Note: every value here is a machine-learned estimate of the named method's result; none was calculated or measured. Some random noise has been added.

We report the ML-estimated DFT-HSE06 binding energy (positive if they attract) (between neutral defects) for an antimony–sulfur defect pair (Sb_Si–S_i) in Si-I as 0.2 eV.
For reference, the ML-estimated DFT-HSE06 binding energy of the complex (neutral pair from neutral constituents, isolated defects minus complex) for an Ag_{Si}-Pd_{Si} pair in Si-I is about 0.4 eV.
As for Hf on Si's site next to interstitial Na in zinc-blende SiGe (F-43m, an ordered alloy), the binding energy (neutral defects, energy cost of separating the pair) with ML-estimated DFT-HSE06 comes out at 1.10 eV.
Result for the complex formed by a sodium substitutional on germanium and an aluminum substitutional on germanium in zinc-blende Si0.5Ge0.5 (chemically ordered alloy), ML-estimated DFT-HSE06 level, binding energy of the complex (neutral defects, energy cost of separating the pair): 0.81 eV.
The entry for the complex formed when interstitial Hf joins a monovacancy with four Bi substituted in its first shell in α-Ge records the ML-estimated DFT-HSE06 sequential binding energy (energy with which the preformed neutral cluster holds one further neutral interstitial) as 1.0 eV.
ML-estimated DFT-HSE06 binding energy (positive if they attract) (between neutral defects) for a vacancy of Si next to Pd on Si's site in diamond cubic Si (Fd-3m): 2.8 eV.
Modelling a defect pair of a Mg atom occupying a Ge lattice site and a Sn atom occupying a Si lattice site in zinc-blende SiGe (long-range-ordered alloy) with ML-estimated DFT-HSE06, one finds that the E$_{b}$ (neutral pair from neutral constituents, > 0 is attractive) is about 0.49 eV.
Evaluating the total binding energy (neutral cluster relative to all its separate neutral parts, positive if bound) for a vacancy with one In and one As on neighbouring lattice sites in diamond cubic Si (Fd-3m) with ML-estimated DFT-HSE06 gives 3.35 eV.
For the capture energy (drop in energy on adding one neutral interstitial to the neutral cluster) for the Fe interstitial attached to a dopant-vacancy complex of composition AlV in germanium, the ML-estimated DFT-HSE06 value is about 3.0 eV.
If ML-estimated DFT-HSE06 is used for Nb on Ge's site next to interstitial Ti in diamond-cubic Ge (Fd-3m), the resulting binding energy (neutral defects, energy released on pairing) is 2.0 eV.
The ML-estimated DFT-HSE06 functional places the interstitial-to-cluster binding energy for an interstitial Cr atom bound to a vacancy with three C on neighbouring lattice sites in diamond-cubic germanium (remark: all defects neutral) at about 4.11 eV.
For an interstitial S atom added to a complex of one vacancy and two As on adjoining lattice sites in germanium, the sequential binding energy (energy with which the preformed neutral cluster holds one further neutral interstitial) at the ML-estimated DFT-HSE06 level of theory is 2.46 eV.
Method: ML-estimated DFT-HSE06; property: pairing energy for neutral pair from neutral constituents (positive = bound); structure: Nb on Ge's site next to interstitial Na in zinc-blende SiGe (F-43m, an ordered alloy); value: 0.7 eV.
For the E_bind (positive means attraction) for neutral pair from neutral constituents of Nb on Ge's site next to interstitial Mn in diamond-cubic Ge (Fd-3m), ML-estimated DFT-HSE06 yields 1.8 eV.
For a system consisting of diamond cubic Si (Fd-3m) containing Ta at an interstitial site attached to the vacancy-centred Sb3V cluster, the ML-estimated DFT-HSE06 incremental binding energy (separate cluster and interstitial minus the combined complex, all neutral) is 2.0 eV.
